Estimated by a model fitted to DFT

Crystal, Space group, System, Theory, Remark, Result
monoclinic HfO2, P21/c, nearest-neighbour configuration of one Ta atom in place of a host Hf atom and substitutional Li on the Hf site, estimated HSE06, shallow levels aren't counted, transition level above valence band (0/-2) 1.49 eV
zinc-blende GaAs, -, Br on the As site next to O on the As site, ML-estimated HSE06, shallow levels aren't counted, +3/+1 thermodynamic level (from VBM) 0.24 eV
germanium, -, complex of Pt on the Ge site and a Li atom at an interstitial site, ML-estimated HSE06, shallow levels aren't counted, energy of the +1/0 transition below the conduction band bottom 0.56 eV
InP, -, "interstitial Be atoms in charge state 0, zinc-blende", estimated r2SCAN, -, energy barrier for diffusion (excluding formation) 1 eV
InGaAs2, P-4m2, "Cr migration by the interstitial mechanism, ordered zinc-blende, charge +2", ML-estimated HSE06, -, rate-limiting migration barrier 0.61 eV
α-CaF2, -, S atom occupying a F site next to a Co_i interstitial, estimated HSE06, -, stabilization energy of the pair in S_F(+3) + Co_i(+3) → S_F–Co_i(+6) -2.19 eV
bixbyite In2O3, -, single I atom replacing O and a single N interstitial side by side, surrogate HSE06, shallow levels aren't counted, +4/+3 level relative to the VBM 0.4 eV
hafnon (HfSiO4), -, Be_Si substitutional defect and the Si_Hf substitutional defect side by side, ML-HSE06, shallow levels aren't counted, "-2/-3 level, VBM-referenced 5.97 eV"